These calculated values have been blurred a little, so none is exact

We ran approximate HSE06 on a complex of the oxygen vacancy and a vacant oxygen site in monoclinic HfO2 in P21/c and found that its binding energy with pair and constituents neutral is 0.09 eV.